formula, method, remark, ideal work of separation [J/m^2]
Cmcm Pd3Te2(010)/Fd-3m ZnAl2O4(110) stack, ML-r2SCAN+rVV10, this method failed a lab check, 0.9
F-43m InSb(110) on F-43m AlAs(110), ML-r2SCAN+rVV10, this method failed a lab check, 0.6
"P4_2/mnm TaO2(100)/R3m InGaZnO4(11-20) stack, coincidence cell 2", ML-r2SCAN+rVV10, this method failed a lab check, 1.5
Cmcm VB(010)/P-6m2 NbN(10-10) stack, ML-r2SCAN+rVV10, this method failed a lab check, 4.4
Pbcn BiVO4(010)/R3m InSe(0001) stack, ML-r2SCAN+rVV10, this method failed a lab check, 0.2
Fm-3m Au(111)/R-3m CsICl2(01-12) stack, ML-r2SCAN+rVV10, this method failed a lab check, 0.5
Cmc21 SrBi2Ta2O9(110) on I41/amd YPO4(100), ML-r2SCAN+rVV10, this method failed a lab check, 1.2
"Fm-3m Pt(100) on Fm-3m PbS(100), fit 2", ML-r2SCAN+rVV10, this method failed a lab check, 2.1
P63/m PrBr3(10-10) on P63/mcm Y5Ge3(0001), ML-r2SCAN+rVV10, this method failed a lab check, 1.1
"R-3m As(0001) on Pbcn Mo2C(111), fit 2", ML-r2SCAN+rVV10, this method failed a lab check, 2.7
Fm-3m Ag(111)/P6/mmm ScB2(10-11) stack, ML-r2SCAN+rVV10, this method failed a lab check, 2.2
"P6_3/mmc Re(0001)/P-6m2 MoP(10-10) stack, coincidence cell 2", ML-r2SCAN+rVV10, this method failed a lab check, 4.4
Pm-3m Sr3SnO(100)/Pna2_1 MgSiN2(100) stack, ML-r2SCAN+rVV10, this method failed a lab check, 1.7
P4/mbm Hf3Si2(111) on P-6m2 InSe(0001), ML-r2SCAN+rVV10, this method failed a lab check, 1.7
I-42m Ag2ZnSnS4(001)/R-3m Sr2NI(0001) stack, ML-r2SCAN+rVV10, this method failed a lab check, 0.3
Cmcm Sr2Ta2O7(010)/Fm-3m PaAs(100) stack, ML-r2SCAN+rVV10, this method failed a lab check, 1.1